P63/mmc Pt2B(0001) on R-3 MgPSe3(0001) was studied in ML-r2SCAN+rVV10 with HSE06 band edges (remark: this method failed a lab check), where its n-type Schottky barrier equals 1.42 eV.
the hexagonal NbN(10-10)/GaPO4(0001) interface was studied in ML-r2SCAN+rVV10 with HSE06 band edges (remark: this method failed a lab check), where its n-type Schottky barrier equals 3.13 eV.